Surrogate-model predictions

| Crystal | Theory | Interfacial work of separation [J/m2] |
|---|---|---|
| trigonal SiO2(10-10)/rhombohedral NaRhO2(0001) interface | ML-estimated r²SCAN+rVV10 | 1.67 |
| Fd-3m LuRh2(110) on Im-3m Li(110) | ML-estimated r²SCAN+rVV10 | 2.51 |